Estimated by a model fitted to DFT

formula, method, remark, work of separation [J/m²]
Pmmn RuB2(100) on Pm-3m Ca3PN(110), estimated r²SCAN+rVV10, this method failed a lab check: work of separation, 1.39
fluorite-type PtIn2(111) on cubic BaF2(111), estimated r²SCAN+rVV10, this method failed a lab check: work of separation, 0.69
Pm-3m PrMg(100) on Cmcm BaCu4S3(010), estimated r²SCAN+rVV10, this method failed a lab check: work of separation, 1.39
rhombohedral Bi2Se3(0001) on trigonal ThCu2P2(10-11), estimated r²SCAN+rVV10, -, 0.67